Mg3Zn3Sb4 [C2] was studied in ML-r2SCAN+rVV10, where its hole density-of-states effective mass equals 0.77 m_0.

Within ML-r2SCAN+rVV10, NaAg2SbS4 [P3_221] is found to have a hole density-of-states effective mass of 1.81 m_0.

Rb8Zr3I6Br13Cl [P-1] was studied in ML-r2SCAN+rVV10, where its hole density-of-states effective mass equals 4.9 m_0.

Sr3YAlGaP3N4 [P2_1/m] was studied in ML-DFT (r2SCAN), where its hole density-of-states effective mass equals 1.28 m_0.

C7F7MoO2 [P21] was studied in ML-r2SCAN+rVV10, where its hole density-of-states effective mass equals 13.8 m_0.

LiYGa4S8 [Fddd] was studied in ML-DFT (r2SCAN), where its hole density-of-states effective mass equals 2.16 m_0.

cadmium polonide [Pnnm] was studied in ML-DFT (r2SCAN), where its hole density-of-states effective mass equals 0.68 m_0.

TiCu2Ag2SnF14 [C2/c] was studied in ML-DFT (r2SCAN), where its hole density-of-states effective mass equals 14.9 m_0.